ML-r²SCAN predicts that Zr6CuP2 [P-62m] has a predicted band gap of 0.0 eV.

ML-r²SCAN+rVV10 predicts that RbTlHgBr4 [I4mm] has a mean electron effective mass of 0.6 electron masses.